These calculated values have been blurred a little, so none is exact

anatase titanium(IV) oxide (#141), As_i migration, +5 charge state / approximate r2SCAN / energy barrier for three-dimensional migration 1.62 eV